Estimates from a network trained on simulations for materials that may not exist:

Q: What does ML-r²SCAN give for the (1-10) surface of C9H7BrO2 [P1] (from the bulk band edges)?
A: The ionization energy is 5.75 eV.

Task: estimate the ML-r2SCAN+U result for the (10-1) surface of KTl7Fe4O10 [C2/c] (from the bulk band edges).
Answer: ionization energy 4.61 eV

Task: estimate the ML-r2SCAN+rVV10 result for the (100) surface of monoclinic C2H4CdCl2N4 [P21/c] (from the bulk band edges).
Answer: ionization energy 7.35 eV

Task: estimate the ML-HSE06 result for the (0001) surface of rhombohedral TaHO2 [R3m] (from the bulk band edges).
Answer: ionization energy 7.86 eV